{"formula": "Ca1 Se8 Ti4", "sg": "R-3m, #166", "xc": "ML-r²SCAN+rVV10", "C13 [GPa]": 16}
{"formula": "La3IrAu2Ga3", "sg": "P-62m", "xc": "ML-r²SCAN", "C13 [GPa]": 73}
{"formula": "Rh9 Sc2 Zn1", "sg": "P4/mmm, #123", "xc": "ML-r²SCAN", "C13 [GPa]": 173}
{"formula": "SrCo3B2", "sg": "P6/mmm", "xc": "ML-r²SCAN", "C13 [GPa]": 100}
{"formula": "Ge1 Ir1 O2 Sr1", "sg": "P4/nmm, #129", "xc": "ML-r²SCAN", "C13 [GPa]": 63}
{"formula": "Bi2 Dy1 Ga1 I1 O7 Y1", "sg": "Pm, #6", "xc": "ML-r²SCAN", "C13 [GPa]": 49}
{"formula": "Au7 Zn3", "sg": "C2/m, #12", "xc": "ML-r²SCAN", "C13 [GPa]": 122}
{"formula": "Ni1 O9 Os2 Sr3", "sg": "P-3m1, #164", "xc": "ML-r²SCAN+U", "C13 [GPa]": 112}
{"formula": "B3 In4", "sg": "C2/c, #15", "xc": "ML-r²SCAN", "C13 [GPa]": 32}
{"formula": "O8 Sr4 Ta1 Ti1", "sg": "Cmmm, #65", "xc": "ML-r²SCAN+U", "C13 [GPa]": 84}
{"formula": "Mg1 Pt12 Ta1 Y2", "sg": "C2, #5", "xc": "ML-r²SCAN", "C13 [GPa]": 157}
{"formula": "LaHP₂O₇·3H₂O", "sg": "Aea2, #41", "xc": "ML-r²SCAN+rVV10", "C13 [GPa]": 37}
{"formula": "U3Co2Ni4", "sg": "P-1", "xc": "ML-r²SCAN", "C13 [GPa]": 109}
{"formula": "Al2 Ga1 Rh1", "sg": "Cmcm, #63", "xc": "ML-r²SCAN", "C13 [GPa]": 98}
{"formula": "Cu2V2O7", "sg": "P-1", "xc": "ML-r²SCAN", "C13 [GPa]": 64}
{"formula": "As1 Se5 Y6", "sg": "C2/m, #12", "xc": "ML-r²SCAN", "C13 [GPa]": 62}
{"formula": "Ag4 Co1 Ge2 S7", "sg": "C2, #5", "xc": "ML-r²SCAN", "C13 [GPa]": 50}
{"formula": "Ge4 Ir1 Nb5", "sg": "P4/mmm, #123", "xc": "ML-r²SCAN", "C13 [GPa]": 137}
{"formula": "Ba1 O8 P2 Zr1", "sg": "C2/m, #12", "xc": "ML-r²SCAN", "C13 [GPa]": 30}
{"formula": "Ir1 La4 Ni3", "sg": "Pmm2, #25", "xc": "ML-r²SCAN", "C13 [GPa]": 52}
{"formula": "Au10 Ca8 Cu1 Si5 Ta4", "sg": "P4/mcc, #124", "xc": "ML-r²SCAN", "C13 [GPa]": 61}
{"formula": "Ba1 Ca1 Cu1 S3", "sg": "C2/m, #12", "xc": "ML-r²SCAN", "C13 [GPa]": 33}
{"formula": "CuMn3O7", "sg": "R-3", "xc": "ML-r²SCAN+U+rVV10", "C13 [GPa]": 56}
{"formula": "Cu2 F8 Li1", "sg": "P-4, #81", "xc": "ML-r²SCAN", "C13 [GPa]": 18}
{"formula": "F6 Mg1 Rh1", "sg": "P312, #149", "xc": "ML-r²SCAN", "C13 [GPa]": 51}
{"formula": "Mg2Zn3Ge2", "sg": "P-1", "xc": "ML-r²SCAN", "C13 [GPa]": 41}
{"formula": "BaAgGa2Sn", "sg": "I4mm", "xc": "ML-r²SCAN", "C13 [GPa]": 40}
{"formula": "Ce1 Ni2 P2", "sg": "I4/mmm, #139", "xc": "ML-r²SCAN", "C13 [GPa]": 93}
{"formula": "Al4 La2 Tc1 Zn3", "sg": "P-4m2, #115", "xc": "ML-r²SCAN", "C13 [GPa]": 62}
{"formula": "Ni13 Pt2", "sg": "P-1, #2", "xc": "ML-r²SCAN", "C13 [GPa]": 142}
{"formula": "Al3 Pt4 Ti1", "sg": "I4/mmm, #139", "xc": "ML-r²SCAN", "C13 [GPa]": 169}
{"formula": "MgTi2O2(VO4)2", "sg": "P21/c", "xc": "ML-r²SCAN", "C13 [GPa]": 75}